Machine-learning estimates, not calculations

film of Ti3AlN(100) on SnSe(010) [Cmcm]; ML-r²SCAN+rVV10 (remark: this method failed a lab check: work of separation); ideal work of separation: 1.6 J/m2
Pd(001) on top of V-terminated V3Si(111) (A15 structure); ML-r²SCAN+rVV10 (remark: this method has passed no lab check, and failed one on pairs that react); ideal work of separation: 4.7 J/m2